Within ML-HSE06 + spin-orbit coupling, an In₀.₁₈₇₅Ga₀.₈₁₂₅As₀.₆₂₅Sb₀.₃₇₅/In₀.₄₃₇₅Al₀.₁₈₇₅Ga₀.₃₇₅As₀.₉₃₇₅Sb₀.₀₆₂₅ heterostructure, coherently strained to (001)-oriented InP (remark: this method failed a lab check) is found to have an electron barrier from the first layer into the second of -0.09 eV.